Crystal, Space group, Theory, m_e* [mₑ]
NaAgTc2O8, C2/m, ML-DFT (r2SCAN), 3.3
KNa2YU2O9, P-3m1, ML-DFT (r2SCAN), 13.4
Li2NaAs, P63/mmc, ML-r2SCAN+rVV10, 0.201
CsSi3BP4, P21/m, ML-DFT (r2SCAN), 0.62
Si3Sb4, P-43m, ML-DFT (r2SCAN), 0.31
Cs2MgGeTe4, I-42m, ML-r2SCAN+rVV10, 0.45
Al2TiO5, Pnnm, "ML-HSE06 with spin-orbit coupling where it matters, over all directions", 2.8
CsCdBrF2, P4mm, ML-DFT (r2SCAN), 0.40
CaHfS3, R-3, ML-r2SCAN+rVV10, 1.33
Sr8V5Co2O21, P21, ML-r2SCAN+U, 7.3
MgV4O8, Pm, ML-r2SCAN+U, 5.2
ordered Ba0.5SrCa0.5MgS3, P-1, ML-r2SCAN+rVV10, 0.55
BS2F3, C2/c, ML-r2SCAN+rVV10, 1.69
CsInH4, Pnma, ML-DFT (r2SCAN), 0.88
Cs2TlZn2F7, I4/mmm, ML-DFT (r2SCAN), 0.69
NaYb(CO3)2, Pmc21, ML-DFT (r2SCAN), 26.6
C9H19BN4O5, Cc, ML-r2SCAN+rVV10, 8.5
ScTi2O4N, Cmcm, ML-DFT (r2SCAN), 1.60
Ca11Si4O19, Cm, ML-DFT (r2SCAN), 0.56
Ac2SnSe4, Cmcm, ML-r2SCAN+rVV10, 0.54
CdAu2F8, I422, ML-DFT (r2SCAN), 2.02
YInO3, P63cm, "ML-r2SCAN+rVV10, without spin-orbit coupling, over all directions", 0.39
CsK2InBr6, R3, ML-r2SCAN+rVV10, 0.90
HfTiGeO6, Aea2, "ML-r2SCAN+rVV10, without spin-orbit coupling, over all directions", 2.25